Properties predicted by machine learning for possibly hypothetical materials:

Task: estimate the ML-r²SCAN result for amorphous InAsSbS (atomic ratio In:As:Sb:S = 12:28:22:38) (remark: a learned potential made the glass).
Answer: static dielectric constant ε0 23

Task: estimate the ML-r²SCAN result for amorphous Al46Ta38Zr16 oxide (remark: a learned potential made the glass).
Answer: static dielectric constant ε0 14

Q: What does ML-r²SCAN give for amorphous B77Fe23 oxide (remark: a learned potential made the glass)?
A: The static dielectric constant ε0 is 5.2.

Q: What does ML-r²SCAN give for amorphous B40K36Ti24 oxynitride with 37% N (remark: a learned potential made the glass)?
A: The static dielectric constant ε0 is 9.